Estimates, from a fitted model

# ML-estimated band-gap energy [electronvolts]; ML-estimated bulk modulus B [gigapascals]
EuRb2Te2 2.18 17.7
WS1.86Se0.14 2.00 59
K8Zn17.2Cu0.8Sb28 0.64 37.8
Ce0.95Nd0.05N 0.86 143
Cu2Be0.03Hg0.97SiTe4 0.85 53
Ba2SeO 3.21 47.5
LaCsGeSe4 2.54 19.5
AgLiGe4O9 3.72 96
Nd1.88Y0.12Ir2O7 0.08 188
NiPr2SrS5 1.12 67
Ge2Sb1.9K0.1Te4S 0.68 38.0
Y4SiTe4 0.46 49.7
SmScSe3 1.18 69
AgCd2AlS4 2.56 63
BiY2Eu2KO8 3.09 107
BiHg3AsTe3 [No. 14] 0.45 30.3
Ge0.5TePb0.5 0.49 31.2
HgBa2S3 2.43 43.6
Mn7As6H4O24 3.64 78
SnCl1.98F0.02 3.91 26.5
AgBi2Se2.96S0.04Cl 0.81 44.7
PrTeSO 1.44 58
Cd3Te2Se 1.40 45.8
Co0.94Ni0.06Br2 [P-3m1] 3.54 17.0